# A fitted model's guesses

Q: What does ML-r²SCAN+U give for ZnMnZrMgO6 in No. 146 (at 300 K)?
A: The monoisotopic lattice thermal conductivity is 5.4 W/(m K).

Q: What does ML-r²SCAN+rVV10 give for Fe(110) grown on Li2AgSb(110) (remark: this method failed a lab check)?
A: The W_sep is 2.26 J m-2.

Task: estimate the ML-r²SCAN+rVV10 and HSE06 result for C12H22CdN4O14 in P-1.
Answer: static dielectric constant 4.53

Q: What does ML-r2SCAN give for one phosphorus and one gallium atom with their lattice sites swapped in GaPO4·H2O in No. 15 (charge: 0)?
A: The site-exchange energy for two neighboring atoms is 3.83 eV.

Q: What does ML-r2SCAN give for the (201) surface plane of Co3Fe21InMg7 in No. 83?
A: The surface energy is 1.80 J m-2.

Task: estimate the ML-r²SCAN+rVV10 result for OsFe14Cs2Cl20O7 in No. 166.
Answer: CBM effective mass 19.9 m_0

Q: What does ML-r2SCAN give for YLaAs2O8 in No. 82?
A: The estimated band-gap energy is 4.77 eV.

Task: estimate the ML-r2SCAN result for GaLiNa8N16O3 in No. 15.
Answer: optical dielectric constant 2.62

Task: estimate the ML-r²SCAN+rVV10 result for TiRuSe4 in No. 187.
Answer: formation energy per atom -0.80 eV atom⁻¹

Task: estimate the ML-r²SCAN with HSE06 band edges result for a TaS2/O-terminated diamond(100) stack (remark: this method failed a lab check).
Answer: electron injection barrier 2.65 eV

Q: What does ML-r²SCAN+rVV10 with HSE06 band edges give for the Re(0001)/InSb(110) interface (remark: this method failed a lab check)?
A: The electron injection barrier is -0.40 eV.

Task: estimate the ML-HSE06 result for a S vacancy defect in PSF3 in No. 14 (remark: further charges may be stable).
Answer: (0/+) level relative to the valence band maximum 1.10 eV

Q: What does ML-r2SCAN give for the (10-11) surface plane of SrO2 in No. 194?
A: The ionization energy is 3.35 eV.

Q: What does ML-r2SCAN give for a neutral O vacancy defect in Ti5Hf16BiO44 in No. 1 (O-rich)?
A: The formation energy is 1.51 eV.

Task: estimate the ML-r²SCAN+rVV10 with HSE06 band edges result for the LaS(100)/BaS(100) interface (remark: this method failed a lab check).
Answer: electron injection barrier 0.05 eV

Q: What does ML-r²SCAN+U and HSE06 give for Ta2CrO6 in No. 14?
A: The optical dielectric constant is 5.61.